Values estimated by a neural network (not simulated directly).

formula, method, remark, result
amorphous Ge22Te10Se68, ML-HSE06 hybrid DFT, a learned potential made the glass, predicted energy gap excluding band tails 2.19 eV
amorphous Al63Si32Y5 oxide, ML-HSE06 hybrid DFT, a learned potential made the glass, predicted gap with tail states 5.55 eV